Estimated by a model fitted to DFT

Crystal	Theory	Remark	Work of separation [J/m²]
cubic PdCu3(100)/tetragonal NbP(103) stack	ML-estimated r²SCAN+rVV10	-	3.04
tetragonal CuAlS2(110)/cubic SnF3(100) stack	ML-estimated r²SCAN+rVV10	-	0.87
trigonal Nd2O2Se(0001)/trigonal TiS2(0001) stack	ML-estimated r²SCAN+rVV10	-	0.56
P63mc GaN(10-10) on Pna21 MgSiN2(010)	ML-estimated r²SCAN+rVV10	-	1.75
cubic BaMoO3(100)/cubic Nb3Pt(100) stack	ML-estimated r²SCAN+rVV10	-	3.3
tetragonal HfSiS(001)/scheelite-type HfGeO4(001) stack	ML-estimated r²SCAN+rVV10	this method failed a lab check: work of separation	1.34
hexagonal Pt2Si3(0001)/orthorhombic Ru5Si3(100) stack	ML-estimated r²SCAN+rVV10	-	4.4
C15 LuIr2(100)/monoclinic Zn3Mo2O9(001) stack	ML-estimated r²SCAN+rVV10	this method failed a lab check: work of separation	2.1